Crystal & Space group & Case & Theory & Remark & Result \\
\hline
La$_6$Y$_2$Hf$_3$NbV$_{24}$ & P$\bar{4}$2m, tetragonal & Hf and V on each other's sites, charge: 0 & ML-r²SCAN & - & antisite pair formation energy (nearby sites) -0.03 eV \\
Mg$_2$Si(110) on a NiWO$_4$(010) substrate & - & - & ML-r²SCAN+rVV10 & this method failed a lab check & work of separation (WoS) 1.10 J/m² \\
Au$_3$Sr electrode on HfO$_2$ & - & - & ML-r²SCAN & a learned potential made the glass & W$_{sep}$ (unrelaxed) 1.72 J/m² \\
Cs3Li2CuSeS2 & Pmmn & Se vacancy & ML-HSE06 & further charges may be stable & acceptor ionization energy (0/−1) 2.64 eV \\